Rough figures, taken from calculations and perturbed at random

We ran approximate HSE06 on diffusion of the N(O)-Va(O) complex in polar orthorhombic HfO₂ (space group Pca2₁, No. 29) (q=-1) (remark: The program warned of excitonic_instability at the lowest form or on the highest hop, so an electronic state may not be the lowest; At the highest saddle the closed shell isn't the lowest electronic state; If the spin changes on the way, to 2 unpaired electrons, the barrier in HSE06 could be as low as 3.03 eV) and found that its migration barrier height along [0 0 1] is 3.56 eV.